Rough figures, taken from calculations and perturbed at random

With approximate hybrid DFT (HSE06), we obtain for a nearest-neighbor Mg_Hf–W_Hf pair in baddeleyite-type HfO2 an E_bind for Fermi energy at mid-gap (energy cost of separating the pair) of 0.89 eV.